These calculated values have been blurred a little, so none is exact

low quartz (silica), magnesium incorporated on the silicon sublattice adjacent to a sodium interstitial (Mg_Si–Na_i) | approximate HSE06 | (0/−) CTL above the VBM: 2.41 eV